Predictions of a model fitted to DFT for known or invented materials:

MgReN3 in Cc was studied in ML-HSE06 hybrid DFT, where its formation energy equals -0.19 eV per atom.

Ca2GeP2 in P21/c was studied in ML-HSE06 hybrid DFT, where its estimated energy band gap equals 0.95 eV.

CaHf3C2N2 in No. 160 was studied in ML-r2SCAN, from the Fermi surface, where its ⟨ħω_p⟩ equals 2.46 eV.

Within ML-r2SCAN meta-GGA, the Ni host with Sc solute at T = 500 K is found to have a free energy of solute segregation to grain boundaries of -0.96 eV.